Machine-learning estimates, not calculations

| Compound | Theory | Work of separation [J/m²] |
|---|---|---|
| Pn-3m Ag2O(110) on Fm-3m K2PtCl6(110) | surrogate r²SCAN+rVV10 | 0.61 |